# Estimates from a network trained on simulations for possibly hypothetical materials (not first-principles results)

We ran ML-DFT (r2SCAN) on HfTa₂Si (R3̄m) and found that its bulk modulus K is 174 GPa.
When the ZrTe₂–single-layer Sb₂Te₃ interface is calculated with ML-r2SCAN+rVV10 with HSE06 band edges (remark: this method failed a lab check), the φBn is 0.4 eV.